According to ML-r²SCAN+rVV10, Hg2ZnTe2S in P3m1 has a vibrational contribution to the free energy at 50 K of 18.9 meV per atom.
At the ML-r2SCAN meta-GGA level, ordered Ba0.5Sr0.5NaSeF in P4mm shows an effective electron mass in the c direction of 0.44 m_e.
According to ML-r2SCAN meta-GGA, Pd1 Sr17 Zn11 in Cm has an interconnect figure of merit ρλ of 44.7 ×10⁻¹⁶ Ω m².
At the ML-r2SCAN meta-GGA level, Ca2 Ga4 Ir3 in C2/m shows an ε2^inter(1.25 eV) of 26.5.
At the ML-r²SCAN+rVV10 level, Cd3 H12 N2 O12 S20 in P-1 shows a predicted lowest direct bandgap of 3.05 eV.
At the ML-r2SCAN meta-GGA level, Bi1 Os1 Te1 in I4/mmm shows a predicted hydrostatic deformation potential of the gap (dE_g/dlnV) of -1.18 eV.
According to ML-r2SCAN meta-GGA, Zn7Si6 in R-3m has an ε2^inter(0.75 eV) of 52.
According to ML-r2SCAN meta-GGA, the (001) surface of sulfur(IV) oxide in P2_12_12_1 has a tensile surface stress τ averaged over in-plane directions of 0.06 N/m.
At the ML-r2SCAN meta-GGA level, Mn1 Mo2 Zr1 in P4/mmm shows an elastic modulus c44 of 51.1 GPa.
According to ML-r²SCAN+D4, Ag3 Al3 P2 S6 in P2_1/c has an E of 44.0 GPa.
At the ML-r2SCAN meta-GGA level, Al3 Au2 Ce1 in C2/m shows an ε2^inter(1 eV) of 38.8.
According to ML-r2SCAN meta-GGA, Ba1 O1 Te1 Zn1 in Cmcm has an effective electron mass in the c direction of 0.41 m_e.
At the ML-r2SCAN meta-GGA level, CoNb7 in Fm-3m shows a Weiss constant θ of 151 K.
According to ML-r2SCAN meta-GGA, Er1 Mg1 Sn1 in F-43m has a TD derived from the average phonon frequency of 257 K.
At the ML-r2SCAN meta-GGA level, LaCrRuGa2 in P4/nmm shows a transverse elastic wave velocity vt of 2.21 km s⁻¹.
According to ML-r²SCAN+U, Cs2 F5 O1 Tl1 Zn1 in I4mm has a volume of 17.2 A^3/atom.
At the ML-r2SCAN meta-GGA level, Ir5 Ti4 Zn1 in P4/mmm shows an ε2^inter(1 eV) of 22.0.
At the ML-r2SCAN meta-GGA level, the (10-11) surface of Hf1 Mn6 Rh6 in P6/mmm shows a tensile surface stress τ averaged over in-plane directions of 1.31 N/m.
At the ML-r²SCAN+rVV10 with HSE06 band edges level, the Zr(0001)/La2O2S(0001) contact (remark: this method failed a lab check) shows a Schottky barrier height for holes of 3.51 eV.
At the ML-r2SCAN meta-GGA level, As3 Hg1 S6 Tl1 in P31c shows a vibrational contribution to the free energy at 100 K of 24.0 meV per atom.
At the ML-r²SCAN+rVV10 level, Fm-3m CaF2(110) on Fm-3m GeTe(110) shows an interface dipole of -0.84 eV.
According to ML-r2SCAN meta-GGA, Cs1 F6 Sr2 Tl1 in Amm2 has a ρ of 5.22 g/cm³.
According to ML-r²SCAN+rVV10, Cl4 Ge7 Se12 in P-4 has an energy separation between the two highest valence bands of 0.004 eV.
At the ML-r²SCAN+U level, Co1 Gd2 La2 Ni1 O8 in I4mm shows a dE_g/dP of -20 meV/GPa.